README: all listed values are machine-learned estimates of what the stated method would give and should not be cited as calculations or measurements. Some random noise has been added.

Note that the ML-HSE06 binding energy (neutral pair relative to its separate neutral parts, positive if bound) for a defect pair in zinc-blende ZnTe with Ti occupying one Zn site next to the Na interstitial is 0.4 eV.
[ML-HSE06] The pairing energy (isolated neutral defects minus neutral pair, positive if bound) for the 1NN complex of one Zr atom in an interstitial position with a single N interstitial in InGaZnO4 (P2/m) is about 3.74 eV.
ML-HSE06 | a defect pair in AlAs with substitutional H on the As site next to one W atom in an interstitial position | neutral-pair binding energy (positive when the pair is more stable than its separate neutral parts) | about 2.2 eV
The entry for the nearest-neighbour pair of one B atom in an interstitial position and a single Sb atom replacing N in cubic BN records the ML-HSE06 complex binding energy (sum of the two neutral formation energies minus that of the neutral pair) as about 0.1 eV.
Using ML-HSE06, we find that the binding energy (cost of moving the two defects far apart, all species neutral) for the nearest-neighbour pair of a single Mo adatom and one B atom adsorbed on the sheet in monolayer WSe2 is 2.7 eV.
Checked the ML-HSE06 association energy (energy released on pairing, with all species neutral) for the 1NN complex of La at a site normally held by W with Au at an interstitial site in WS2 (P63/mmc) and got 1.8 eV.
With ML-HSE06, the defect binding energy (pair and separate parts all uncharged, positive means bound) for a pair of adjacent defects in monolayer WSe2 comprising one Ru atom adsorbed on the sheet and an extra Cr atom on the monolayer is about 2.6 eV.
The pair stabilization energy (energy saved by combining two neutral defects into a neutral complex) that ML-HSE06 assigns to As substituting for O as a nearest neighbour of La occupying one Ti site in TiO2 (P42/mnm) is 1.6 eV.
If ML-HSE06 is used for the product of interstitial Cl falling into a single Y vacancy in Y2O3 (Ia-3), the resulting pair binding strength (energy by which the neutral pair lies below its separate neutral constituents) is 3.46 eV.
The table lists the ML-HSE06 defect-pair binding energy (all species neutral, positive for attraction) for the nearest-neighbour configuration of B substituting for W and an adsorbed Cr atom in monolayer WSe2 as 3.7 eV.
Density functional theory with ML-HSE06 puts the binding energy (energy released when two neutral defects form a neutral pair) for the first-neighbour pair formed by one Cu atom in an interstitial position and a vacant Sr site in SrTiO3 at 4.72 eV.
The value we adopt for the ML-HSE06 defect-pair binding energy (all species neutral, positive for attraction) of the vanadium-on-Si substitution and one F atom in place of a host C atom side by side in 4H-SiC is about 1.9 eV.
